Estimates for ideal, clean interfaces

Compound; Method; Remark; Interfacial work of separation [J m⁻²]
NiGe(001)/Co2FeAl(111) stack; estimated r²SCAN+rVV10; -; 3.78
I4/mmm Pt2Si(100) on Fm-3m Ni(110); estimated r²SCAN+rVV10; -; 3.57
HfB2(10-11)/Tm(10-10) stack; estimated r²SCAN+rVV10; -; 3.32
Nb2C(100)/CaSnF6(11-20) stack; estimated r²SCAN+rVV10; this method failed a lab check: work of separation; 2.94
MoP(10-11)/MnTe(0001) stack; estimated r²SCAN+rVV10; this method failed a lab check: work of separation; 1.45
Nb4N5(100)/In(001) stack; estimated r²SCAN+rVV10; -; 1.29
Ca(111)/Ti6Ge5(010) stack; estimated r²SCAN+rVV10; -; 1.93
Immm V3B4(001) on I-42d AgGaTe2(110); estimated r²SCAN+rVV10; this method failed a lab check: work of separation; 2.37
t-HfO2(101)/Cu2ZnSiS4(010) stack; estimated r²SCAN+rVV10; -; 0.82
P63/mmc Tb(10-10) on Fm-3m Ca(110); estimated r²SCAN+rVV10; -; 1.29
Gd2BiO2(101)/Cd(0001) stack; estimated r²SCAN+rVV10; -; 0.7
LaPt2(110)/Cu3Au(100) stack; estimated r²SCAN+rVV10; -; 2.92
AgScO2(01-12)/BeO(11-20) stack; estimated r²SCAN+rVV10; -; 1.72
BeO(11-20)/RbLaSe2(10-14) stack; estimated r²SCAN+rVV10; -; 0.42
Na(110)–TaB(101) (CrB structure) interface; estimated r²SCAN+rVV10; this method has passed no lab check, and failed one on pairs that react; 1.37
TaNi2(110)/TaB2(10-11) stack; estimated r²SCAN+rVV10; -; 4.24
WN(10-10)/NdPt2(111) stack; estimated r²SCAN+rVV10; -; 2.4
P63/mmc Nb4AlC3(0001) on Pnma HfSi(110); estimated r²SCAN+rVV10; -; 3.66
Fd-3m ZrW2(110) on Pm-3m Po(100); estimated r²SCAN+rVV10; -; 2.85
NbB2(10-11)/HoRh(111) stack; estimated r²SCAN+rVV10; -; 3.35
Tl(0001)–Mo-ended Mo2B(001) (CuAl2 structure) interface; estimated r²SCAN+rVV10; this method has passed no lab check, and failed one on pairs that react; 2.08
PdCoO2(0001)/cubic ZnS(111)A stack; estimated r²SCAN+rVV10; this method failed a lab check: work of separation; 2.18
Bi4Se3(0001)/Nb2GaC(0001) stack; estimated r²SCAN+rVV10; -; 3.03
Sn(100)–ZrSi(210) (FeB structure) interface; estimated r²SCAN+rVV10; this method has passed no lab check, and failed one on pairs that react; 1.64